an ML model of a learned potential gives amorphous Al39Y36Si25 oxide a density of 3.7 g/cm³.
an ML model of a learned potential gives a-Si0.6Al0.36Ti0.04O1.82 a density of 2.4 g/cm³.
an ML model of a learned potential predicts that a-Y0.38Si0.36Al0.17La0.09O1.68 has a density of 4.0 g/cm³.
an ML model of a learned potential gives a-Te0.56As0.31Si0.13 a density of 4.9 g/cm³.
an ML model of a learned potential gives amorphous As65Sr22Mg13 oxynitride with 10% N a density of 4.0 g/cm³.
an ML model of a learned potential predicts that amorphous Si79La21 oxynitride with 37% N has a density of 3.6 g/cm³.
an ML model of a learned potential predicts that amorphous Ge26Si14Se60 has a density of 3.9 g/cm³.
an ML model of a learned potential gives a-Si0.87Y0.06La0.07O1.94 a density of 2.6 g/cm³.
an ML model of a learned potential gives a-Sr0.48Si0.26Ta0.26O1.65 a density of 5.0 g/cm³.
an ML model of a learned potential predicts that a-Si0.66Sr0.34O1.66 has a density of 3.1 g/cm³.
an ML model of a learned potential predicts that a-Se0.42Ge0.32Te0.18Si0.08 has a density of 4.4 g/cm³.
an ML model of a learned potential gives a-Y0.76Si0.21Ta0.03O1.64 a density of 4.8 g/cm³.
an ML model of a learned potential predicts that melt-quenched amorphous (SiO<sub>2</sub>)<sub>0.71</sub>(Y<sub>2</sub>O<sub>3</sub>)<sub>0.29</sub> has a density of 3.7 g/cm³.
an ML model of a learned potential predicts that a-Te0.49Sn0.21Ge0.21Si0.09 has a density of 5.4 g/cm³.
an ML model of a learned potential gives germanium-antimony-sulfur glass (12 at.% Ge, 17 at.% Sb and 71 at.% S) a density of 3.1 g/cm³.
an ML model of a learned potential predicts that amorphous Sb71Ti15Sr14 oxynitride with 39% N has a density of 5.0 g/cm³.
an ML model of a learned potential predicts that amorphous Sb83Al17 oxynitride with 22% N has a density of 4.9 g/cm³.
an ML model of a learned potential gives a-As0.38Sb0.38Ga0.24 a density of 5.3 g/cm³.
an ML model of a learned potential gives amorphous Si54La43Ti3 oxide a density of 4.2 g/cm³.
an ML model of a learned potential gives a-Si0.51Ta0.31Y0.11Al0.07O2.06 a density of 4.2 g/cm³.
an ML model of a learned potential predicts that amorphous Sr73Si18Ta9 oxide has a density of 4.5 g/cm³.
an ML model of a learned potential predicts that a-Si0.7Y0.3O1.85 has a density of 3.1 g/cm³.
an ML model of a learned potential gives amorphous aluminum silicon oxynitride (Si/(Al+Si) = 0.43, N/(N+O) = 0.1) a density of 2.7 g/cm³.
an ML model of a learned potential gives amorphous silicon aluminum titanium oxynitride (Al/(Si+Al+Ti) = 0.17, Ti/(Si+Al+Ti) = 0.09, N/(N+O) = 0.31) a density of 2.7 g/cm³.